Estimated by a model fitted to DFT

Formula  Functional  Remark  Interfacial work of separation [J m-2]
P-6m2 WC(10-10) on P42/mnm MgTa2O6(100)  surrogate r2SCAN+rVV10  this method failed a lab check: work of separation  0.87
Cu2O(110)/Cu2ZnGeS4(110) stack  surrogate r2SCAN+rVV10  -  1.16
Ti2GaC(0001)/ScSi(001) stack  surrogate r2SCAN+rVV10  -  3.24
LiTl(110)/Fe(100) stack  surrogate r2SCAN+rVV10  -  2.59